# Learned estimates of DFT results for possibly hypothetical materials

Formula & Symmetry & Method & Largest spin moment within a sphere [μB] \\
\hline
Y$_8$IrPd$_2$ & No. 12 & ML-r2SCAN meta-GGA & 0.14 \\
Cr$_2$AuC & No. 194 & ML-r2SCAN meta-GGA & 2.14 \\
BaCd$_2$CuIr$_2$S$_8$ & No. 121 & ML-r2SCAN meta-GGA & 0.33 \\
Y$_4$Fe$_4$Co$_{12}$C$_3$N & No. 2 & ML-r2SCAN meta-GGA & 2.64 \\
V6NS2 & C2/m & ML-r2SCAN meta-GGA & 0.72 \\
MgZn$_3$MnO$_8$ & No. 5 & ML-r²SCAN+U & 2.36 \\
CaCo$_3$Pd$_4$O$_{12}$ & No. 204 & ML-r²SCAN+U & 2.24 \\
MnAg$_6$ & No. 63 & ML-r2SCAN meta-GGA & 4.22 \\